Estimated by a model fitted to DFT

surrogate r2SCAN+rVV10 run on hexagonal Sc5Si3(0001) covered by hexagonal Hf5Ge3(0001) finished: work of separation = 3.47 J/m²
surrogate r2SCAN+rVV10 run on tetragonal Mn2Au(001) covered by monoclinic Hf2Te(100) finished: work of separation = 2.18 J/m²
surrogate r2SCAN+rVV10 run on cubic AlP(111)A covered by cubic Pt(111) (remark: this method failed a lab check: work of separation) finished: work of separation = 3.33 J/m²
surrogate r2SCAN+rVV10 run on hexagonal Si3N4(0001) covered by monoclinic PbTi3O7(001) finished: work of separation = 2.45 J/m²
surrogate r2SCAN+rVV10 run on P4/nbm BaAl2Te4(100) on P63mc CdS(10-10) finished: work of separation = 0.27 J/m²
surrogate r2SCAN+rVV10 run on cubic CrN(100) covered by tetragonal In(101) (remark: this method failed a lab check: work of separation) finished: work of separation = 0.82 J/m²
surrogate r2SCAN+rVV10 run on cubic HfO2(111) covered by rhombohedral Sb2Te2Se(0001) finished: work of separation = 0.28 J/m²
surrogate r2SCAN+rVV10 run on P63/mmc ZrNi3(10-10) on I41/amd Sn(101) finished: work of separation = 3.04 J/m²
surrogate r2SCAN+rVV10 run on Sc(0001) on HfC(001) (rock salt structure) (remark: this method has passed no lab check, and failed one on pairs that react) finished: work of separation = 2.81 J/m²
surrogate r2SCAN+rVV10 run on hexagonal YCu5(10-10) covered by cubic Au(100) finished: work of separation = 3.29 J/m²
surrogate r2SCAN+rVV10 run on hexagonal WC(10-10) covered by rhombohedral Y2C(10-14) finished: work of separation = 3.14 J/m²
surrogate r2SCAN+rVV10 run on cubic Sc4C3(100) covered by triclinic HfZrO4(001) [baddeleyite (001)] finished: work of separation = 2.33 J/m²
surrogate r2SCAN+rVV10 run on tetragonal Cu2ZnSiTe4(110) covered by cubic Ti3AlN(110) (remark: this method failed a lab check: work of separation) finished: work of separation = 2.91 J/m²
surrogate r2SCAN+rVV10 run on tetragonal Nb5Te4(110) covered by cubic LaPd3(100) finished: work of separation = 1.84 J/m²
surrogate r2SCAN+rVV10 run on hexagonal WSe2(0001) covered by hexagonal Zr5Al3C(10-10) (remark: this method failed a lab check: work of separation) finished: work of separation = 0.8 J/m²
surrogate r2SCAN+rVV10 run on P4/nmm CaHCl(001) on P63/mmc SrCuAs(10-10) finished: work of separation = 0.31 J/m²
surrogate r2SCAN+rVV10 run on P4/mmm TiAl(101) on I4/mcm TiSb2(110) finished: work of separation = 2.69 J/m²
surrogate r2SCAN+rVV10 run on I4/mmm Gd2BiO2(101) on Pnma TlAgTe(100) (remark: this method failed a lab check: work of separation) finished: work of separation = 0.68 J/m²
surrogate r2SCAN+rVV10 run on orthorhombic Ag3AsS4(010) covered by hexagonal LaGa2(0001) (remark: this method failed a lab check: work of separation) finished: work of separation = 3.06 J/m²
surrogate r2SCAN+rVV10 run on Pm-3m LiTl(110) on F-43m ScNiSb(110) (remark: this method failed a lab check: work of separation) finished: work of separation = 1.63 J/m²
surrogate r2SCAN+rVV10 run on cubic CsBr(110) covered by trigonal Ta2N(11-2-1) (remark: this method failed a lab check: work of separation) finished: work of separation = 0.5 J/m²
surrogate r2SCAN+rVV10 run on cubic MgPd(110) covered by cubic Co2FeAl(110) finished: work of separation = 3.25 J/m²
surrogate r2SCAN+rVV10 run on ZnTiO3(0001) (ilmenite structure)/Ga(010) interface (remark: this method failed a lab check: a work of adhesion's change between two substrates) finished: work of separation = 0.96 J/m²
surrogate r2SCAN+rVV10 run on hexagonal MoSe2(0001) covered by hexagonal Os(0001) (remark: this method failed a lab check: work of separation) finished: work of separation = 1.22 J/m²
surrogate r2SCAN+rVV10 run on orthorhombic WTe2(001) covered by hexagonal WB2(0001) finished: work of separation = 1.7 J/m²
surrogate r2SCAN+rVV10 run on cubic YPtSb(110) covered by orthorhombic Ir2Si(010) (remark: this method failed a lab check: work of separation) finished: work of separation = 2.9 J/m²
surrogate r2SCAN+rVV10 run on Pm-3m VTc(100) on Fm-3m CsF(100) (remark: this method failed a lab check: work of separation) finished: work of separation = 0.74 J/m²
surrogate r2SCAN+rVV10 run on I4/mmm ZrH2(112) on F-43m GaAs(110) (remark: this method failed a lab check: work of separation) finished: work of separation = 1.48 J/m²
surrogate r2SCAN+rVV10 run on tetragonal Ba4As2O(110) covered by rhombohedral Bi4Se3(0001) (remark: this method failed a lab check: work of separation) finished: work of separation = 0.47 J/m²
surrogate r2SCAN+rVV10 run on Pm-3m RuAl(110) on P41212 SiO2(101) (remark: this method failed a lab check: work of separation) finished: work of separation = 2.36 J/m²
surrogate r2SCAN+rVV10 run on TiSi-terminated Ti5Si3(10−11) (Mn5Si3 structure)/Co(0001) interface (remark: this method has passed no lab check, and failed one on pairs that react) finished: work of separation = 3.75 J/m²
surrogate r2SCAN+rVV10 run on cubic Ti3AlC(111) covered by cubic CoGa(110) finished: work of separation = 3.88 J/m²